Surrogate-model predictions

When Rh (001) in contact with Nb₂C (011̄1) (anti-CdI2 structure) is calculated with estimated r2SCAN+rVV10 (remark: this method has passed no lab check, and failed one on pairs that react), the work of separation is 4.9 J/m².
We ran estimated r2SCAN+rVV10 on TiN (001) in contact with Li₂O (111) (antifluorite structure) (remark: this method failed a lab check: a work of adhesion's change between two substrates) and found that its work of separation is 0.86 J/m².
We ran estimated r2SCAN+rVV10 on the zinc-blende AlSb (110)/hexagonal AgCoO₂ (101̄0) interface and found that its work of separation is 1.4 J/m².
When the hexagonal Pr (0001)/TiSi₂ (010) [Fddd] interface is calculated with estimated r2SCAN+rVV10, the work of separation is 2.69 J/m².
When the cubic LuS (100)/tetragonal Sn (100) interface is calculated with estimated r2SCAN+rVV10, the work of separation is 1.36 J/m².
We ran estimated r2SCAN+rVV10 on the tetragonal ZrH₂ (112)/tetragonal ZrO₂ (001) interface (remark: this method failed a lab check: work of separation) and found that its work of separation is 1.6 J/m².
When the tetragonal HfSiS (001)/cubic OsSi (100) interface is calculated with estimated r2SCAN+rVV10 (remark: this method failed a lab check: work of separation), the work of separation is 1.61 J/m².
When the tetragonal TiAl₃ (101)/tetragonal TiAl (101) interface is calculated with estimated r2SCAN+rVV10, the work of separation is 3.24 J/m².
When the trigonal SrMg₂Sb₂ (0001)/tetragonal PbTiO₃ (100) interface is calculated with estimated r2SCAN+rVV10, the work of separation is 1.34 J/m².
When La (111) in contact with LiGaO₂ (010) (β-NaFeO2 structure) is calculated with estimated r2SCAN+rVV10 (remark: this method failed a lab check: a work of adhesion's change between two substrates), the work of separation is 2.28 J/m².
When the bcc Li (100)/hexagonal Sr (101̄0) interface is calculated with estimated r2SCAN+rVV10, the work of separation is 0.77 J/m².
When the CsCl-type ThTe (110)/cubic V₃Sb (110) interface is calculated with estimated r2SCAN+rVV10, the work of separation is 3.1 J/m².
When the cubic Fe (100)/bcc Cr (100) interface is calculated with estimated r2SCAN+rVV10, the work of separation is 5.81 J/m².
When the orthorhombic AuSn₄ (001)/CaFe2O4-type SrY₂O₄ (100) interface is calculated with estimated r2SCAN+rVV10 (remark: this method failed a lab check: work of separation), the work of separation is 0.85 J/m².
We ran estimated r2SCAN+rVV10 on the hexagonal BeO (112̄0)/rhombohedral KBrO₃ (112̄0) interface and found that its work of separation is 0.65 J/m².
We ran estimated r2SCAN+rVV10 on the hexagonal Co (101̄0)/ε-ZnO₂H₂ (010) interface (remark: this method failed a lab check: work of separation) and found that its work of separation is 1.48 J/m².